glassy B28C72 (mass density 3.347 g cm⁻³) by ML-r²SCAN+rVV10 (remark: a learned potential made the glass) -> formation energy 0.55 eV/atom
As2Ir2RuSe4 (space group P6_3) by ML-r²SCAN+rVV10 -> bulk modulus 160 GPa